Machine-learning estimates, not calculations

formula & space group & system & method & remark & result \\
\hline
2H-moly disulfide & P6_3/mmc, No. 194 & (Sn_Mo–Ge_Mo) defect complex & ML-HSE06 & - & Eb for (Ge_Mo–Sn_Mo)⁰ formed from Ge_Mo⁰ + Sn_Mo⁰ (positive = bound) 0.05 eV \\
cubic scandium sesquioxide & Ia-3, No. 206 & (v_O–Be_Sc) defect complex & estimated HSE06 & - & Eb for neutral pair from neutral constituents (positive = bound) 4.01 eV \\
alpha-quartz germanium(IV) oxide & - & (Li_i–N_O) defect complex & estimated HSE06 & shallow levels aren't counted & (0/+) level's depth below the conduction band minimum 3.16 eV \\
zinc-blende ZnSe & F-43m, No. 216 & interstitial zirconium (Zr_i) diffusion, +1 charge state & ML-predicted r²SCAN & - & migration barrier 1.28 eV \\
ordered zinc-blende GaInAs2 & P-4m2, No. 115 & interstitial iron (Fe_i) diffusion, +3 charge state & estimated r²SCAN & - & migration barrier 0.79 eV \\
hafnium zirconate (HfZrO4) & Pc, No. 7 & (Ga_O–Ca_Zr) defect complex, ordered mixed crystal & estimated HSE06 & - & Eb for (Ca_Zr–Ga_O)³⁺ formed from Ca_Zr²⁻ + Ga_O⁵⁺ (positive = bound) 2.44 eV \\
InGaZnO4 & P2/m & Ga on Zn's site next to W on In's site, an ordered alloy & estimated HSE06 & - & Eb for EF at midgap (positive = bound) -0.88 eV \\
diamond cubic Si & Fd-3m & interstitial Cl next to interstitial Mn & ML-estimated HSE06 & shallow levels aren't counted & (+/2+) level's depth below the conduction band minimum 0.63 eV \\
BN & F-43m & Sc on B's site next to Si on B's site & ML-estimated HSE06 & shallow levels aren't counted & (-/+) level's depth below the conduction band minimum 0.55 eV \\
zinc-blende ZnS & F-43m, No. 216 & interstitial platinum (Pt_i) diffusion, neutral & ML-estimated r²SCAN & - & migration barrier 0.79 eV \\
hexagonal gallium mononitride & - & (Sr_Ga–Be_Ga) defect complex & estimated HSE06 & shallow levels aren't counted & (0/+) level's depth below the conduction band minimum 2.83 eV \\
zinc-blende InP & F-43m & interstitial Be next to interstitial Mn & ML-estimated HSE06 & - & Eb for (Be_i–Mn_i)⁰ formed from Be_i⁰ + Mn_i⁰ (positive = bound) 0.7 eV \\
monoclinic ZrO2 & P21/c & Mo on Zr's site next to Sc on Zr's site & ML-predicted HSE06 & shallow levels aren't counted & (-/0) level relative to the valence band maximum 3.48 eV \\
hexagonal lanthanum sesquioxide & - & (Fe_i–N_O) defect complex & ML-predicted HSE06 & - & Eb for (N_O–Fe_i)²⁺ formed from N_O⁰ + Fe_i²⁺ (positive = bound) 0.85 eV \\
monoclinic hafnium(IV) oxide & P2_1/c, No. 14 & (Fe_Hf–As_Hf) defect complex & estimated HSE06 & - & Eb for Fermi level at the host's own trapped hole's level (positive = bound) 0.02 eV \\
ZrSiO4 & I41/amd & C on Si's site next to interstitial vanadium (V, which isn't a vacancy) & ML-HSE06 & - & Eb for (C_Si–vanadium_i)⁺ formed from C_Si⁰ + vanadium_i⁺ (positive = bound) 1.59 eV \\
bulk 2H-tungsten(IV) selenide & P6_3/mmc, No. 194 & interstitial tellurium (Te_i) diffusion, +1 charge state & ML-estimated r²SCAN & - & migration barrier 1.17 eV \\
C & Fd-3m & O on C's site next to Te on C's site & estimated HSE06 & - & Eb for EF at midgap (positive = bound) 4.62 eV \\
tungstenite (tungsten(IV) sulfide) & P6_3/mmc, No. 194 & (Be_i–Ti_W) defect complex & ML-estimated HSE06 & - & Eb for EF at midgap (positive = bound) 2.26 eV \\
sapphire (aluminum(III) oxide) & - & (Li_Al–Ge_Al) defect complex & ML-predicted HSE06 & - & Eb for EF at the CBM (positive = bound) -1.28 eV \\
tetragonal strontium titanium trioxide & I4/mcm, No. 140 & (H_i–Al_Sr) defect complex & estimated HSE06 & shallow levels aren't counted & (+/2+) level relative to the valence band maximum 3.38 eV \\
rutile tin(IV) oxide & - & (F_i–C_Sn) defect complex & estimated HSE06 & - & Eb for EF at midgap (positive = bound) 0.89 eV \\
alpha-quartz silicon(IV) oxide & P3_221, No. 154 & (Ge_Si–Fe_Si) defect complex & surrogate HSE06 & - & Eb for (Fe_Si–Ge_Si)²⁻ formed from Fe_Si⁻ + Ge_Si⁻ (positive = bound) -0.54 eV \\
wurtzite AlN & P63mc & K on Al's site next to interstitial N & estimated HSE06 & shallow levels aren't counted & (5-/3-) level relative to the valence band maximum 5.52 eV \\